Calculated results with some random noise added

When a nearest-neighbor pair of Hf at a Si site and C replacing a Si atom in β-Si3N4 in P63/m is calculated with approximate HSE06 (remark: some electrons of C_Si–Hf_Si(-4) may be the host's own; C_Si–Hf_Si(-4) may not be converged; some electrons of Hf_Si(-2) may be the host's own), the stabilization energy of the pair in C_Si(-2) + Hf_Si(-2) → C_Si–Hf_Si(-4) is 1.47 eV.

When the 1NN complex of a vacant N site with a single Al atom replacing B in h-BN is calculated with approximate HSE06, the association energy for Al_B(0) + v_N(0) → Al_B–v_N(0) is 3.2 eV.